Rough figures, taken from calculations and perturbed at random

With approximate HSE06, we obtain for one Sc atom in place of a host Hf atom and Y at a site normally held by Hf on neighbouring sites in HfZrO4 (Pc) (an ordered alloy) (remark: the host may rearrange around Sc_Hf–Y_Hf(+2); the host may rearrange around Sc_Hf–Y_Hf(+1)) a +2/+1 charge-state transition energy above the VBM of 0.39 eV.

With approximate HSE06, we obtain for Ca occupying one La site adjacent to a vacancy left by a missing Al atom in rhombohedral LaAlO3 (R-3c) a Fermi-level-dependent binding energy at mid-gap of -0.29 eV.

With approximate r2SCAN, we obtain for Co hopping via vacancies in Ru (P63/mmc) (hcp, on Ru's site, paired with a vacancy of Ru) an activation energy for migration (in all three dimensions) of 2.24 eV.

With approximate HSE06, we obtain for zinc replacing a gallium atom paired with a gallium vacancy in InGaZnO4 (P2/m) (an ordered alloy) (remark: the host may rearrange around Zn_Ga–v_Ga(-1); the host may rearrange around v_Ga(0); v_Ga can rearrange into a lower defect) a binding energy (attraction positive) for Zn_Ga(-1) + v_Ga(0) → Zn_Ga–v_Ga(-1) of 0.25 eV.